ML estimates for possibly hypothetical materials (not simulated directly)

crystal & space group & theory & θD [K] \\
\hline
YRuGa3 & Pm-3m & ML-r2SCAN meta-GGA & 377 \\
Sr2Au2Cd & Immm & ML-r2SCAN meta-GGA & 166 \\
BaLi2SnRu2F12 & P-1 & ML-r2SCAN+U & 315 \\
Dy6Co2Al & Immm & ML-r2SCAN meta-GGA & 217 \\
Cd2MnTiO6 & P21/c & ML-r2SCAN+U & 587 \\
Sc3Pt2 & P-3m1 & ML-r2SCAN meta-GGA & 290 \\
Ni3AlLa & C2/m & ML-r2SCAN meta-GGA & 304 \\
PrFe2B2 & I4/mmm & ML-r2SCAN meta-GGA & 447 \\
LaRh2Sb2 & P4/nmm & ML-r2SCAN meta-GGA & 234 \\
O5InN6 & P3m1 & ML-r2SCAN meta-GGA & 260 \\
Si4P4ClF3 & Ama2 & ML-r2SCAN meta-GGA & 291 \\
Al2RhIr & P4/mmm & ML-r2SCAN meta-GGA & 456 \\